Rb₄CaP (space group P3̄m1) was studied in ML-r2SCAN, where its shear modulus equals 3.60 GPa.